Output of a DFT surrogate for real and hypothetical materials (not first-principles results).

[ML-r2SCAN meta-GGA] Sn3Hf8Cl4O20 (space group Cmcm): static dielectric constant = 14.9
[ML-r2SCAN meta-GGA] (1 0 1) BiFeV surface (space group Pnma): work function = 4.09 eV
[ML-HSE06 hybrid DFT] Ba2SrPd3F18 (space group R-3m): predicted band gap = 4.23 eV
[ML-r²SCAN+rVV10] BiAgSBr2 (space group Cmcm): electron effective mass = 0.36 m_e
[ML-r2SCAN meta-GGA] MoFe2Al4Nb22 (space group R3): formation energy = -0.11 eV/atom
[ML-r2SCAN meta-GGA] (1 0 2) Li2KPS4 surface (space group I-42m): ionization potential = 5.27 eV
[ML-r²SCAN+rVV10] (0 0 1) BiMg8Li2Na2Sb3O4 surface (space group Pmmm): surface energy = 0.46 J/m2
[ML-r2SCAN meta-GGA] AuNaS4O14 (space group P21/c): static dielectric constant = 4.94